Q: What does an ML model of a dielectric-dependent hybrid with spin–orbit coupling give for the interface of β-Al0.75Ga1.25O3 with β-Al0.5In0.5GaO3, (010) orientation, at the in-plane lattice constant of β-Ga2O3 (remark: this method failed a lab check)?
A: The hole barrier from the first layer into the second is -0.20 eV.

Q: What does ML-r2SCAN meta-GGA give for Mn2W (P63/mmc, hexagonal) (remark: without LO-TO splitting)?
A: The highest zone-center phonon is 393 cm-1.